Calculated results with some random noise added

[approximate DFT-HSE06] monoclinic hafnia, Hᵢ–Hᵢ pair: binding energy (energy cost of separating the pair) for Hᵢ⁻¹ + Hᵢ⁻¹ ⇌ (Hᵢ–Hᵢ)⁻² = -0.22 eV